Rough figures, taken from calculations and perturbed at random.

The dopant energy at the interface relative to that in bulk Si0.75Ge0.25 that approximate HSE06 hybrid DFT assigns to the Si0.75Ge0.25/Si(001) heterojunction with B on an interfacial Ge or Si site (2D concentration of 1.69×10¹⁴ atoms per cm²) (remark: the alloy is an ordered stand-in) is about -0.01 eV.
If approximate HSE06 hybrid DFT is used for C on O's site next to C on O's site in alpha-quartz SiO2 (P3221) (remark: C_O–C_O(-2) has rearranged away from the named sites; C_O–C_O(-4) may not be converged), the resulting charge-state transition level (-2/-4) referenced to the VBM is about 7.8 eV.
Turning to RhTe on Ge (100) (remark: this method failed its lab check), the approximate r2SCAN with HSE06 band edges E_c − E_F at the interface amounts to 0.70 eV.
System: the C-vacancy pair (C_B–Vac_N) in boron nitride (BN) (F-43m) (remark: C_B–v_N can rearrange into a lower defect; at or just beyond a band edge in HSE06); functional: approximate PBE0; charge-state transition level (+3/+2) referenced to the VBM: 0.69 eV.
We consider O as an interstitial at the interface of Si0.75Ge0.25 on Si(001) (1.69×10¹⁴ per cm²) (remark: the alloy is an ordered stand-in; a nearly equal site gives another shift), for which the approximate r2SCAN meta-GGA dopant segregation energy (interface minus Si bulk) is -0.01 eV.
When the interface of SiGe (Ge content 65.625%) with SiGe (Ge content 31.25%), (001) orientation, at the in-plane lattice constant of Si0.5625Ge0.4375 is treated with approximate HSE06+SOC, the valence-band edge of the first layer above that of the second layer is about 0.21 eV.
Going by approximate HSE06+SOC, the valence-band edge of the first layer above that of the second layer for the interface of SiGe (Ge content 87.5%) with Al0.625Ga0.375As0.875P0.125, (110) orientation, at the in-plane lattice constant of Ge should be about 0.95 eV.
If approximate r2SCAN meta-GGA is used for He interstitial migration in orthorhombic nickel monosilicide, the resulting upper-bound migration energy E_m parallel to the (1 0 0) plane is about 1.73 eV.
According to approximate r2SCAN+rVV10 with HSE06 band edges, the E_c − E_F at the interface for Pnma Co2Si(001) on P63/mmc WSe2(0001) (remark: this method failed a lab check: a barrier's change between two metals on one substrate) equals about 1.1 eV.
For the three-dimensional diffusion barrier (upper limit) for migration of the Zn_Ti–Vac_Ti pair in C54 titanium disilicide, the approximate r2SCAN meta-GGA value is 4.3 eV.
